Machine-learning estimates, not calculations

We ran ML-estimated HSE06 on the F_S–Mn_Mo complex in molybdenite (molybdenum disulfide) in #194 and found that its association energy (energy cost of separating the pair) for neutral pair from neutral constituents is 0.64 eV.
We ran ML-HSE06 on the Ca_Al–O_i complex in aluminum nitride and found that its association energy (energy cost of separating the pair) for Ca_Al[1+] + O_i[0] -> (Ca_Al–O_i)[1+] is 1.18 eV.
When interstitial Li next to interstitial vanadium (V, which isn't a vacancy) in monoclinic ZrO2 in P21/c is calculated with estimated HSE06, the association energy (energy cost of separating the pair) for Li_i[1+] + vanadium_i[1-] -> (Li_i–vanadium_i)[0] is 0.57 eV.
We ran estimated HSE06 on the Ca_Ga–Y_Ga complex in gallium nitride and found that its association energy (energy cost of separating the pair) for EF at the VBM is 0.07 eV.
When the Au_C–N_C complex in β-silicon carbide is calculated with surrogate HSE06, the association energy (energy cost of separating the pair) for Au_C[0] + N_C[1+] -> (Au_C–N_C)[1+] is 0.45 eV.
We ran ML-HSE06 on the H_i–Li_i complex in carbon in #227 and found that its association energy (energy cost of separating the pair) for neutral pair from neutral constituents is 3.76 eV.
We ran ML-estimated HSE06 on K on Ti's site next to a vacancy of O in anatase TiO2 and found that its association energy (energy cost of separating the pair) for K_Ti[3-] + V_O[2+] -> (K_Ti–V_O)[1-] is 1.19 eV.
We ran ML-estimated HSE06 on Ga on Al's site next to Mo on Al's site in alpha-Al2O3 in R-3c and found that its association energy (energy cost of separating the pair) for Ga_Al[2-] + Mo_Al[1-] -> (Ga_Al–Mo_Al)[3-] is 0.01 eV.
We ran surrogate HSE06 on interstitial C complexed with interstitial vanadium in silicon and found that its association energy (energy cost of separating the pair) for EF at midgap is 2.08 eV.
We ran estimated HSE06 on the Al_Si–As_Si complex in beta-silicon nitride in #176 and found that its association energy (energy cost of separating the pair) for Al_Si[1-] + As_Si[1-] -> (Al_Si–As_Si)[2-] is -0.39 eV.
We ran ML-HSE06 on the Na_Si–Co_i complex in zincblende SiGe (an ordered alloy) and found that its association energy (energy cost of separating the pair) for Na_Si[1-] + Co_i[1+] -> (Na_Si–Co_i)[0] is 0.95 eV.
When P on O's site next to interstitial Li in α-quartz SiO2 in P3221 is calculated with estimated HSE06, the association energy (energy cost of separating the pair) for EF at the CBM is 0.23 eV.
When Zn on Zr's site next to a vacancy of O in HfZrO4 in Pc (an ordered alloy) is calculated with ML-estimated HSE06, the association energy (energy cost of separating the pair) for neutral pair from neutral constituents is 7.07 eV.
When Na on Ga's site next to Sn on Ga's site in zinc-blende GaAs in F-43m is calculated with ML-estimated HSE06, the association energy (energy cost of separating the pair) for EF at midgap is 0.56 eV.
We ran ML-HSE06 on the As_O–Cd_Y complex in cubic yttrium oxide and found that its association energy (energy cost of separating the pair) for neutral pair from neutral constituents is 2.82 eV.
When the Ca_Si–Te_O complex in sinoite (disilicon dinitride oxide) is calculated with ML-predicted HSE06, the association energy (energy cost of separating the pair) for Ca_Si[0] + Te_O[0] -> (Ca_Si–Te_O)[0] is 3.27 eV.
We ran surrogate HSE06 on W incorporated on the Hf sublattice complexed with interstitial vanadium in monoclinic hafnium oxide in #14 and found that its association energy (energy cost of separating the pair) for Fermi level at the host's own trapped hole's level is -1.05 eV.
When a vacancy of In next to interstitial Fe in InGaZnO4 in P2/m (an ordered alloy) is calculated with surrogate HSE06, the association energy (energy cost of separating the pair) for EF at the CBM is 3.12 eV.
We ran ML-predicted HSE06 on the Ga_Zn–Sn_Zn complex in zincblende zinc sulfide and found that its association energy (energy cost of separating the pair) for neutral pair from neutral constituents is 0.31 eV.
When N on P's site next to Zr on Ga's site in zinc-blende GaP in F-43m is calculated with surrogate HSE06, the association energy (energy cost of separating the pair) for EF at the VBM is 0.31 eV.
We ran surrogate HSE06 on the Fe_Ga–P_O complex in β-gallium oxide and found that its association energy (energy cost of separating the pair) for Fe_Ga[0] + P_O[1-] -> (Fe_Ga–P_O)[1-] is 0.13 eV.
We ran ML-estimated HSE06 on the Li_Zn–P_Zn complex in zinc selenide and found that its association energy (energy cost of separating the pair) for Li_Zn[1-] + P_Zn[1+] -> (Li_Zn–P_Zn)[0] is 0.56 eV.
We ran estimated HSE06 on the Ta_Ga–V_Sb complex in gallium antimonide and found that its association energy (energy cost of separating the pair) for EF at the CBM is 0.62 eV.
When the S_As–W_In complex in CuAu-I ordered InGaAs2 (an ordered alloy) is calculated with ML-HSE06, the association energy (energy cost of separating the pair) for S_As[1+] + W_In[1+] + 2 e⁻ -> (S_As–W_In)[0] is 0.09 eV.
We ran ML-HSE06 on the C_N–Mg_B complex in hexagonal boron nitride and found that its association energy (energy cost of separating the pair) for C_N[1+] + Mg_B[1+] -> (C_N–Mg_B)[2+] is 1.68 eV.
We ran surrogate HSE06 on the B_Mg–Zn_Mg complex in magnesium oxide and found that its association energy (energy cost of separating the pair) for B_Mg[1-] + Zn_Mg[1-] -> (B_Mg–Zn_Mg)[2-] is 1.24 eV.
When C on Sn's site next to interstitial C in alpha-SnO in P4/nmm is calculated with ML-predicted HSE06, the association energy (energy cost of separating the pair) for neutral pair from neutral constituents is 2.05 eV.
We ran surrogate HSE06 on the Sn_Si–Co_i complex in zircon-type hafnium silicate and found that its association energy (energy cost of separating the pair) for Sn_Si[2-] + Co_i[0] -> (Sn_Si–Co_i)[2-] is 0.95 eV.
We ran ML-predicted HSE06 on the Ti_Ca–Na_i complex in calcium fluoride in #225 and found that its association energy (energy cost of separating the pair) for Ti_Ca[2+] + Na_i[1+] -> (Ti_Ca–Na_i)[3+] is -0.46 eV.
When Fe on Sc's site next to interstitial Cl in cubic Sc2O3 in Ia-3 is calculated with ML-predicted HSE06, the association energy (energy cost of separating the pair) for Fe_Sc[0] + Cl_i[0] -> (Fe_Sc–Cl_i)[0] is 0.99 eV.